Provenance: each value below was estimated by a machine-learned model emulating the named method, and none was calculated or measured. Some random noise has been added.

System: B substituting for Mo adjacent to the Cl-on-S substitution in single-layer MoS₂; functional: ML-DFT-HSE06; pair binding energy (energy of the isolated neutral defects minus that of the neutral pair): 2.40 eV.
According to ML-DFT-r2SCAN, the relaxed separation energy per unit area for Ni(111) on Ti-terminated 312 MAX-structured Ti₃AlC₂(0001) with a sheet density of 3.1e14 B atoms per cm² where the two meet (remark: not checked against measurements) equals about 5.1 J m⁻².
The ML-DFT-HSE06 number for the full dissociation energy (cost of separating the cluster into a vacancy and individual dopants, all neutral) of the dopant-decorated vacancy Sn3V in germanium is 1.7 eV.
With exchange and correlation described by ML-DFT-HSE06, the pair binding energy (neutral defects, isolated defects minus complex) for the H–Y complex (H_Ge–Y_Ge) in diamond-cubic germanium is 2.4 eV.
The short answer is that the ML-DFT-HSE06 complex binding energy for neutral defects (> 0 is attractive) for the Cl-Na pair (Cl_O–Na_i) in anatase titania is about 0.1 eV.
Note on the scandium–aluminum complex (Scᵢ–Al_Ge) in zinc-blende SiGe (ordered alloy): binding energy (positive = bound) for neutral defects with ML-DFT-HSE06 is 1.4 eV.
What does ML-DFT-r2SCAN give for the bulk-to-interface segregation energy of a substitutional Al atom at an interface site in the Ni₂Ga₃/Si(001) stack (remark: an idealized interface)? about -1.59 eV.
For α-Ge containing a single Cr interstitial attached to a complex of one vacancy and three Se on adjoining lattice sites, the attachment energy (one extra neutral interstitial joining a neutral cluster, positive if bound) expected from ML-DFT-HSE06 is 1.4 eV.
